Estimates for ideal, clean interfaces

crystal & method & remark & ideal work of separation [J/m2] \\
\hline
SrCaSi(100) on TeO2(101) & ML-r2SCAN+rVV10 & - & 2.22 \\
HfTe3(001) on RuIn3(101) & ML-r2SCAN+rVV10 & this method failed a lab check: work of separation & 1.08 \\
TaN(11-20) [P-62m] on NiF2(110) & ML-r2SCAN+rVV10 & this method failed a lab check: work of separation & 0.58 \\
P-4m2 Ga2AsP(001) [zincblende (100)] on P42/nmc Zn3P2(001) & ML-r2SCAN+rVV10 & - & 1.13 \\
C2/m NbAs2(20-1) on Fm-3m Rb2O(100) & ML-r2SCAN+rVV10 & this method failed a lab check: work of separation & 0.62 \\
PdSb2(111) on RbTbS2(10-14) & ML-r2SCAN+rVV10 & this method failed a lab check: work of separation & 0.92 \\
Cs2PtC2(10-10) on Cu2WS4(001) & ML-r2SCAN+rVV10 & - & 0.35 \\
P-6m2 MoP(0001) on Pm-3m Pd3Sn(111) & ML-r2SCAN+rVV10 & - & 3.9 \\
Ni3P(110) on Ca(111) & ML-r2SCAN+rVV10 & - & 2.43 \\
CuS(0001) on LiPd(10-10) & ML-r2SCAN+rVV10 & - & 2.01 \\
CuZn(110)–corundum-structured Ga2O3(0001) interface & ML-r2SCAN+rVV10 & this method failed a lab check: a work of adhesion's change between two substrates & 1.42 \\
CaTi2O4(010) on Ti(10-11) & ML-r2SCAN+rVV10 & - & 4.05 \\